Neural-network predictions for possibly hypothetical materials (not calculations).

Formula; Symmetry; Case; Theory; Remark; Result
CuZn2AlSe4; I-42m; interstitial Na; an ML model of the study of a defect (r²SCAN, against HSE06's band edges); further charges may be stable; defect formation energy E_f (E_F at midgap, most favorable chemical potentials) 1.9 eV
MoRh7; P-6m2, no. 187; -; ML-r²SCAN; -; bulk resistivity at room temperature 18 micro-ohm cm
CeVSb3(001); Pbcm, no. 57; -; ML-r²SCAN+rVV10; -; WF 4.3 eV
Mg2ZrO4; Pnma; (100) surface, from the bulk band edges; ML-HSE; -; ionization potential (IP) 6.5 eV
LaSi2 on GaN(0001); -; -; ML-r²SCAN; -; γ_int 0.7 J/m²
V (110) on monoclinic tungsten trioxide-type WO3 (001); -; -; ML-r²SCAN+rVV10 with HSE06 band edges; -; n-type Schottky barrier 0.0 eV
Fm-3m PaN(111) on F-43m ZnTe(110); -; -; ML-r²SCAN+rVV10 with HSE06 band edges; this method failed a lab check; n-type Schottky barrier 0.8 eV
HfPdSn; F-43m, no. 216; V_Hf defect, optimal growth conditions for forming the defect; ML-r²SCAN+rVV10 with HSE06 band edges; further charges may be stable; midgap formation energy 2.6 eV
Cu3GaS4; Cmc21, no. 36; -; ML-r²SCAN+rVV10; -; estimated VBM–CBM gap 0.0 eV
SrIr2Bi2; P3221; (0001) surface; ML-r²SCAN; -; surface formation energy 0.8 J/m²
Au (111) on rock salt-type ZrC (001); -; -; ML-r²SCAN+rVV10; this method failed a lab check; interfacial cleavage energy 2.0 J/m²
Sc2WRuB3; Cm, no. 8; -; ML-r²SCAN; -; shear modulus μ 121 GPa